The (100) surface of NaSn(C2O4)F (P21/c) (from the bulk band edges) was studied in ML-hybrid DFT (HSE06), where its ionization energy equals 6.49 eV.

MnCo2O6(102) (P-1, No. 2) (from the bulk band edges) was studied in ML-r2SCAN+U, where its ionization energy equals 7.56 eV.

The (100) surface of Mg2Hg3Ge2As15P (C2) (from the bulk band edges) was studied in ML-DFT (r2SCAN), where its ionization energy equals 5.06 eV.

Within ML-r2SCAN+rVV10, Al2Sr3As4(110) (C2/c, No. 15) (from the bulk band edges) is found to have an ionization energy of 3.65 eV.

The (010) surface of CuMoO4 (Pcca) (from the bulk band edges) was studied in ML-r2SCAN+U, where its ionization energy equals 7.92 eV.

MgBa2B3F15(0001) (P312, No. 149) (from the bulk band edges) was studied in ML-hybrid DFT (HSE06), where its ionization energy equals 10.78 eV.

Within ML-DFT (r2SCAN), Cu4MnS3(100) (Cmcm, No. 63) (from the bulk band edges) is found to have an ionization energy of 5.04 eV.

CaS2O3·6H2O(010) (P-1, No. 2) (from the bulk band edges) was studied in ML-DFT (r2SCAN), where its ionization energy equals 6.09 eV.

Within ML-hybrid DFT (HSE06), Ti2ZnY2S7(111) (C2/m, No. 12) (from the bulk band edges) is found to have an ionization energy of 5.27 eV.

ZrNi2O5(11-2) (P1, No. 1) (from the bulk band edges) was studied in ML-r2SCAN+U, where its ionization energy equals 6.30 eV.

The (110) surface of GeO2 (Ia-3d) (from the bulk band edges) was studied in ML-hybrid DFT (HSE06), where its ionization energy equals 10.55 eV.

Within ML-hybrid DFT (HSE06), RuCa3S3O10(103) (P-421m, No. 113) (from the bulk band edges) is found to have an ionization energy of 5.72 eV.

InAuZn14S16(110) (I-42m, No. 121) (from the bulk band edges) was studied in ML-hybrid DFT (HSE06), where its ionization energy equals 6.21 eV.

Within ML-DFT (r2SCAN), the (010) surface of Sr2InPuO6 (P21/c) (from the bulk band edges) is found to have an ionization energy of 5.68 eV.

Within ML-hybrid DFT (HSE06), ordered Sb2Se1.5Te1.5(10-2) (P21/m, No. 11) (from the bulk band edges) is found to have an ionization energy of 5.16 eV.

Within ML-hybrid DFT (HSE06), the (0001) surface of Rb3Ta3O6(BO3)2 (P-62m) (from the bulk band edges) is found to have an ionization energy of 6.44 eV.

MnF3(001) (Pbam, No. 55) (from the bulk band edges) was studied in ML-hybrid DFT (HSE06), where its ionization energy equals 9.44 eV.

TaYbBa2O6(10-1) (P21/c, No. 14) (from the bulk band edges) was studied in ML-DFT (r2SCAN), where its ionization energy equals 5.45 eV.

RaOHI(100) (Pnma, No. 62) (from the bulk band edges) was studied in ML-hybrid DFT (HSE06), where its ionization energy equals 6.41 eV.

Within ML-hybrid DFT (HSE06), CoSr2B6O12(01-15) (R-3, No. 148) (from the bulk band edges) is found to have an ionization energy of 6.54 eV.

Within ML-hybrid DFT (HSE06), the (103) surface of Bi2O2Te (I4/mmm) (from the bulk band edges) is found to have an ionization energy of 4.50 eV.

YI3(010) (Cmcm, No. 63) (from the bulk band edges) was studied in ML-r2SCAN+rVV10, where its ionization energy equals 6.14 eV.

NbBiCa2O6(130) (P21/c, No. 14) (from the bulk band edges) was studied in ML-hybrid DFT (HSE06), where its ionization energy equals 5.72 eV.

Within ML-r2SCAN+rVV10, NbCs3TeS3(11-20) (R3m, No. 160) (from the bulk band edges) is found to have an ionization energy of 3.93 eV.